All results below come from a machine-learned surrogate that estimates what the named method would give; none is a calculation or measurement. Some random noise has been added.

In the surrogate r2SCAN+rVV10 description of the W(110)-on-molybdenum disilicide-type WSi2(101) interface carrying 0.45 ML of S (remark: this method has passed no lab check, and failed one on pairs that react), the relaxed separation energy per unit area is about 1.21 J/m2.
As for an interface holding 7.4 atoms/nm² of F between Os(0001) and TiO2(100) (rutile structure) (remark: this method failed a lab check: a work of adhesion's change between two substrates), the interfacial work of separation with surrogate r2SCAN+rVV10 comes out at 2.0 J/m².
Within surrogate r2SCAN+rVV10, the relaxed separation work for Ag(001)/rutile-type MgF2(110) with Cl at a dose of 3.0e14 cm^-2 between film and substrate (remark: this method failed a lab check: a work of adhesion's change between two substrates) comes to 0.61 J/m2.
Turning to the Pt(001)/MgO(110) (rock salt structure) interface after the addition of C impurities at 2.0e14 cm⁻² (remark: this method failed a lab check: a work of adhesion's change between two substrates), the surrogate r2SCAN+rVV10 work of separation after relaxation amounts to 2.1 J/m².
In this work, the work of adhesion (energy per area to part the interface into relaxed surfaces, leaving the impurity where the energy is lower) for an interface holding Cl at a dose of 5.3e14 cm^-2 between Ru(0001) and PbO(001) (litharge structure) (remark: not checked against measurements) at the surrogate r2SCAN level is about 0.01 J/m².
Result for Ag(111) on tetragonal zirconia-type ZrO2(001) with Al at a dose of 7.7e14 cm^-2 where the two meet (remark: not checked against measurements), surrogate r2SCAN level, relaxed work of separation (cost per unit area of detaching the film, with the impurity on the more favourable face): 1.23 J/m².
Turning to a film of Mo(110) on TaN-ended Ta2N(10-11) (ε-Fe2N structure) with 2/3 ML of H at the interface (remark: not checked against measurements), the surrogate r2SCAN separation energy per unit area (after relaxation, impurity kept on the side that minimizes the energy) amounts to 2.2 J/m2.
For a system consisting of the NiAl(110)/TiO2-ended cubic perovskite-type SrTiO3(001) junction incorporating N impurities at 7.7e14 cm⁻² (remark: not checked against measurements), the surrogate r2SCAN relaxed work of separation is 1.53 J/m².
The value we adopt for the surrogate r2SCAN+rVV10 relaxed separation work of the Ir(111)/HfO2(101) (tetragonal zirconia structure) boundary decorated with S at a coverage of 0.29 ML (remark: this method failed a lab check: a work of adhesion's change between two substrates) is about 0.46 J/m².
What does surrogate r2SCAN+rVV10 give for the impurity-modified work of separation of Cu(111) deposited over O at a dose of 1.2e15 cm^-2 on VB(101) (CrB structure) (remark: this method has passed no lab check, and failed one on pairs that react)? 0.7 J/m2.
The film-substrate work of separation (including relaxation, with the impurity remaining on the surface where it is more stable) that surrogate r2SCAN assigns to an interface holding N at a dose of 5.1e14 cm^-2 between Pd(111) and ZrO2(111) (baddeleyite structure) (remark: not checked against measurements) is about 0.4 J/m².
This section concerns the interface between Cu(111) and NiSi(011) (MnP structure) containing a sheet density of 1.2e15 C atoms per cm² (remark: this method has passed no lab check, and failed one on pairs that react), whose relaxed separation energy per unit area in surrogate r2SCAN+rVV10 is 2.0 J/m2.
What does surrogate r2SCAN+rVV10 give for the work of separation (relaxed, with the impurity staying on whichever surface gives the lower energy) of a layer of Mo(110) on a substrate of TaN-ended Ta2N(11-21) (ε-Fe2N structure) with Cl at 2.0 atoms per nm² sandwiched between them (remark: this method has passed no lab check, and failed one on pairs that react)? 2.6 J/m².
